Machine-learning estimates for known or invented materials:

We ran ML-r²SCAN on La2ScZrNi4 (Pmm2) and found that its bulk modulus is 77 GPa.
We ran ML-r2SCAN+rVV10 on monolayer MoS2 on VS2 and found that its unrelaxed work of separation is 0.33 J/m².
We ran ML-r2SCAN+U+rVV10 on Rb2GeCl4F2 (I4/mmm) and found that its hole mass is 2.12 m_e.
We ran ML-HSE06 on Ca14In7GeSbSe29 (P-1) and found that its predicted band gap is 1.12 eV.
When Ag3Na9K4I16 (No. 12) is calculated with ML-r²SCAN, the formation energy is -1.30 eV/atom.
We ran ML-r²SCAN on a largely disordered Hf3Cu gate electrode on a-Al2O3, interfacial oxygen 7 nm⁻² (remark: a learned potential made the glass) and found that its unrelaxed work of separation is 3.05 J/m².
When Cu2EuSrS2F2 (No. 99) is calculated with ML-r²SCAN, the electronic permittivity is 5.50.
When a-GaTe (atomic ratio Ga:Te = 13:87) is calculated with ML-r2SCAN+rVV10 (remark: a learned potential made the glass), the density is 5.59 g/cm³.
We ran ML-r2SCAN+rVV10 on a (101) slab of GaBeZnHgCuTe5 (No. 5) and found that its ionization energy is 5.12 eV.
When a BaGa gate electrode on a-Al2O3 is calculated with ML-r²SCAN (remark: a learned potential made the glass; this method failed a lab check), the effective work function is 3.25 eV.
We ran ML-HSE06+SOC on the AlAsP (P content 62.5%)/GeSn (Sn content 9.375%) heterojunction grown on Ge(110) (remark: this method failed a lab check) and found that its electron barrier from the first layer into the second is 0.03 eV.
When amorphous Si48Ta28Hf24 oxide is calculated with ML-r²SCAN (remark: a learned potential made the glass), the static dielectric constant is 8.8.
We ran ML-HSE06 on a learned potential's paths on Zn migration by the vacancy mechanism in La8ZnCd3O16 (Pmm2) (charge: 2, path: the easiest) and found that its migration barrier is 1.53 eV.
When Au3Fe9Eu3YbO24 (No. 44) is calculated with ML-HSE06, the predicted band gap is 2.01 eV.
We ran ML-r²SCAN on a (0001) slab of TiSi (No. 194) and found that its work function is 3.58 eV.
When ScKBr7F39 (No. 62) is calculated with ML-HSE06, the predicted band gap is 5.65 eV.
We ran ML-r²SCAN on a film of ScCu2Ga on GaAs(001) and found that its interface energy is 0.11 J/m².
We ran ML-r²SCAN on Al3PtFe2 (No. 123) and found that its plasma frequency is 3.45 eV.
We ran ML-r2SCAN+U on Mn3Ca2O8 (No. 12) and found that its hole mass is 5.5 m_e.
We ran ML-r2SCAN+rVV10 on the hexagonal Sm(0001)/orthorhombic Au2O3(110) interface (remark: this method failed a lab check) and found that its work of separation is 6.82 J/m².
When Sc3Sr5O12 (No. 14) is calculated with ML-r²SCAN, the shear modulus is 50 GPa.
When C2/m As2Te3(100) on P-6m2 InSe(0001) is calculated with ML-r2SCAN+rVV10 (remark: this method failed a lab check), the work of separation is 0.21 J/m².
When a (101) slab of TmLa2Si2 (No. 127) is calculated with ML-r²SCAN, the surface energy is 1.15 J/m2.
When GaPtCa (No. 62) is calculated with ML-r²SCAN, the plasma frequency is 4.36 eV.
We ran ML-r2SCAN with HSE06's shift on a-Al–B–O–N (21.8 at.% Al, 19.4 at.% B, 52.9 at.% O and 5.9 at.% N) (remark: a learned potential made the glass; this method failed a lab check) and found that its predicted Tauc gap is 6.01 eV.
We ran ML-r2SCAN+rVV10 on Ba3O2Br2 (No. 12) and found that its hole mass is 6.5 m_e.
When the a-Ca0.7La0.3O1.15/ML WSe2 heterojunction is calculated with ML-r2SCAN with hybrid band edges (remark: a learned potential made the glass; this method failed a lab check), the electron barrier is 2.74 eV.
We ran ML-r2SCAN+rVV10 with HSE06 band edges on monolayer Bi2Te3 on PdTe2 (remark: this method failed a lab check) and found that its electron barrier is -0.37 eV.
When a (013) slab of AuYb (No. 62) is calculated with ML-r²SCAN, the work function is 3.20 eV.
We ran ML-r2SCAN+rVV10 on amorphous In74Sn17Mg9 oxide (remark: a learned potential made the glass) and found that its formation energy is -1.85 eV/atom.
When Ta3SCl7 (No. 8) (evaluated at temperature T = 300 K) is calculated with ML-r2SCAN+rVV10, the isotopically pure lattice thermal conductivity is 7.2 W/(m K).
We ran ML-r²SCAN on a (110) slab of Sn5Pt12 (No. 87) and found that its work function is 4.83 eV.